Learned estimates of DFT results for materials that may not exist

| Formula | Symmetry | Case | Method | Remark | Result |
|---|---|---|---|---|---|
| BaCdAsF | P4/nmm | (113) surface, from the bulk band edges | ML-HSE06 | - | VBM depth below vacuum 3.78 eV |
| film of Pt2Si(100) on SrGa2Te4(010) | - | - | ML-r2SCAN+rVV10 with HSE06 band edges | this method failed a lab check | Schottky barrier to the conduction band 0.08 eV |
| Ba3Si5 | Fdd2 | - | ML-HSE06 | - | predicted band gap 0.51 eV |
| P63/mmc MoTe2(0001) on Pna21 CdP2(010) | - | - | ML-r2SCAN+rVV10 | this method failed a lab check | W_sep 0.34 J/m^2 |